Rough figures, taken from calculations and perturbed at random

approximate HSE run on wurtzite GaN, O(N)–H(i) pair finished: binding energy (positive if they attract) (Fermi level at the conduction band's bottom) = 1 eV